Mg₄Cu₃P₂PdRh₆ (R3̄m, #166)
functional: ML-hybrid DFT (HSE06)
predicted band gap: 0.00 eV

(201̄)-oriented NaDyP₄O₁₂ surface (C2/c, #15), from the bulk band edges
functional: ML-hybrid DFT (HSE06)
remark: 4f levels left out
IP: 10.17 eV

(311)-oriented Ra₂ZnF₆ surface (Cmce, #64), from the bulk band edges
functional: ML-hybrid DFT (HSE06)
IP: 8.39 eV

spinel CoGa₂O₄, neutral O vacancy (V_O), under oxygen-rich conditions
functional: ML-r²SCAN+U
ΔEf: 5.45 eV

melt-quenched amorphous W₂₃.₉Ta₁.₃O₇₄.₈
functional: ML-r²SCAN+rVV10
remark: a learned potential made the glass
density: 5.43 g/cm3

Zn4Cd3In4P2Se4S6 (Pm)
functional: ML-r²SCAN+rVV10
predicted band gap: 1.20 eV

Cs₂LiVCl₆ (P3̄m1, #164)
functional: ML-hybrid DFT (HSE06)
predicted band gap: 2.99 eV

a-SiO₂/a-HfO₂ interface with Sc–Ga oxide interlayer (cation ratio 50:50)
functional: ML-DFT (r2SCAN)
remark: a learned potential made the glass; this method failed a lab check; the HfO2 is largely crystalline
ΔVth: -0.032 V

Na₂₈HgW₈O₃₉ (Fmm2, #42), O self-interstitial (Oᵢ)
functional: ML-r²SCAN with HSE06 band edges
remark: further charges may be stable
(+1/0) level relative to the valence band maximum: 0.89 eV

Sr3(BO3)As (P63/mmc), (0001) surface, from the bulk band edges
functional: ML-hybrid DFT (HSE06)
IP: 5.82 eV

(101̄)-oriented Ag₂NiCr₂S₆ surface (C2/m, #12), from the bulk band edges
functional: ML-hybrid DFT (HSE06)
IP: 6.39 eV

beryllium sulfide (110) (F4̄3m) deposited on gallium germanium telluride (0001) (R3̄m)
functional: ML-r²SCAN+rVV10 with HSE06 band edges
barrier height for holes going from BeS to GaGeTe: -2.47 eV

Sc₃Hf₅N₈ (R3̄m, #166)
functional: ML-DFT (r2SCAN)
E_form: -2.08 eV atom⁻¹

lead(111) on a sodium tantalate (120) substrate
functional: ML-r²SCAN+rVV10
remark: this method failed a lab check
interfacial work of separation: 0.28 J/m2

Ba₅Bi₂O₂ (P4/mmm, #123)
functional: ML-r²SCAN, quasi-harmonic to first order
direction-averaged linear expansion coefficient αL(300 K) computed with the r2SCAN functional: 16.6 10⁻⁶/K

magnesium fluoride (110) (P4₂/mnm) deposited on magnesium germanium phosphide (100) (I4̄2d)
functional: ML-r²SCAN+rVV10 with HSE06 band edges
barrier height for holes going from MgF₂ to MgGeP₂: -5.98 eV

CrGaO5 (Cm), neutral O vacancy, O-rich
functional: ML-r²SCAN+U
ΔEf: 0.35 eV

YNi₂PaO₆ (P2₁/c, #14)
functional: ML-hybrid DFT (HSE06)
ion-clamped dielectric constant: 4.41

TiNi₄Ge₃ (P4/mmm, #123)
functional: ML-DFT (r2SCAN)
remark: without LO-TO splitting
highest-frequency Γ mode without LO–TO splitting: 283 cm^-1

LiBiO₂ (Fd3̄m, #227)
functional: ML-hybrid DFT (HSE06)
predicted band gap: 3.02 eV

CaY2S3 (P-3m1)
functional: ML-vdW-DF3-opt2
predicted band gap: 0.00 eV

crystalline YZrN₂/a-ZrO₂
functional: ML-DFT (r2SCAN)
remark: a learned potential made the glass
unrelaxed W_sep: 2.64 J/m2

Hf₂Ni/In₂AsP(001)
functional: ML-DFT (r2SCAN)
interfacial energy per unit area (γ_int): -0.39 J/m2

interface between a-SrSiO₃ and AlGaAs₂
functional: ML-r²SCAN with hybrid band edges
remark: a learned potential made the glass; this method failed a lab check
barrier height for electrons going from AlGaAs₂ to SrSiO₃: 1.67 eV